Throughout this document, values are a machine-learned model's estimates of what the named functional would produce, not calculations or measurements. Some random noise has been added.

The surrogate HSE06 total cluster binding energy for the GaBi3V complex in Ge (remark: all defects neutral) is 5.5 eV.
For interstitial Mo paired with a single La atom replacing Ge at nearest-neighbour distance in Ge (Fd-3m), the surrogate HSE06 association energy (energy released on pairing, with all species neutral) is about 2.15 eV.
Checked the surrogate HSE06 pair binding energy (neutral charge states, negative if unbound) for the nearest-neighbour pair of interstitial Au and substitutional Zr in Si and got about 2.8 eV.
If you need the pairwise binding energy for Si with the La-on-Si substitution sitting right next to the Fe_Si substitutional defect (remark: all defects neutral), surrogate HSE06 gives about 1.9 eV.
The surrogate HSE06 functional places the cumulative binding energy for a complex of one vacancy and one P and one As on adjoining lattice sites in Ge (Fd-3m) (remark: all defects neutral) at 3.1 eV.
Q: What is the surrogate HSE06 binding energy (neutral pair relative to its separate neutral parts, positive if bound) for silicon containing an extra Zn atom between lattice sites and Cu on a host lattice site as nearest neighbours? A: 1.9 eV.
According to surrogate HSE06, the binding energy of the added interstitial for the defect in Si made by adding interstitial S to the MgV complex (remark: all defects neutral) equals 4.65 eV.
